# Values estimated by a neural network for real and hypothetical materials (not first-principles results)

Task: estimate the ML-r2SCAN+rVV10 result for Y3ScSnS4 (space group C2/m).
Answer: phonon contribution to the Helmholtz free energy (T = 100 K) 31 meV/atom

Q: What does ML-r2SCAN give for SrHfCe2N4 (space group R3m)?
A: The reflectance at 650 nm is 21 %.